* SiSnO₄ [Cmmm], Al_Si: an ML model of the study of a defect (r2SCAN, against HSE06's band edges, with one trapped carrier's self-interaction removed) (remark: further charges may be stable) defect's formation energy in mid-gap, under the growth that favours it -0.05 eV
* Os₂HfSn [Fm3̄m], V_Os, optimal growth conditions for forming the defect: ML-r2SCAN with HSE06 band edges (remark: further charges may be stable) formation energy with Fermi level in mid gap 0.05 eV
* palladium monosulfide [P4₂/m], Bi_S, optimal growth conditions for forming the defect: ML-r2SCAN with HSE06 band edges (remark: further charges may be stable) formation energy with Fermi level in mid gap 1.48 eV
* molybdenum(IV) selenide [P6₃/mmc], N_Se, optimal growth conditions for forming the defect: ML-r2SCAN+rVV10 with HSE06 band edges (remark: further charges may be stable) formation energy with Fermi level in mid gap 1.12 eV
* ruthenium monosilicide [P2₁3], P_Si, optimal growth conditions for forming the defect: ML-r2SCAN with HSE06 band edges (remark: further charges may be stable) formation energy with Fermi level in mid gap 0.53 eV
* CaB₂Se₄ [Cccm], Be_B, optimal growth conditions for forming the defect: ML-r2SCAN+rVV10 with HSE06 band edges (remark: further charges may be stable) formation energy with Fermi level in mid gap 0.05 eV
* beta-thorium chloride, Sr_Th, optimal growth conditions for forming the defect: ML-r2SCAN+rVV10 with HSE06 band edges (remark: further charges may be stable) formation energy with Fermi level in mid gap 0.57 eV
* Li₄Co₁₂Bi₆O₂₉ [Pbam], Co_Bi, optimal growth conditions for forming the defect: ML-r2SCAN with HSE06 band edges (remark: further charges may be stable) formation energy with Fermi level in mid gap 1.70 eV
* LaTeCl [Pnma], S_Cl: an ML model of the study of a defect (r2SCAN+rVV10, against HSE06's band edges, with one trapped carrier's self-interaction removed) (remark: further charges may be stable) defect's formation energy in mid-gap, under the growth that favours it 0.35 eV
* LaTaO4 [P21/c], interstitial H: an ML model of the study of a defect (r2SCAN, against HSE06's band edges) (remark: further charges may be stable) defect's formation energy in mid-gap, under the growth that favours it 0.13 eV
* Ge₃TeSe₂ [P3m1], Si_Ge, optimal growth conditions for forming the defect: ML-r2SCAN+rVV10 with HSE06 band edges (remark: further charges may be stable) formation energy with Fermi level in mid gap 0.50 eV
* Zn₃HgSe₄ [P4̄3m], Zn_Hg, optimal growth conditions for forming the defect: ML-r2SCAN+rVV10 with HSE06 band edges (remark: further charges may be stable) formation energy with Fermi level in mid gap -0.07 eV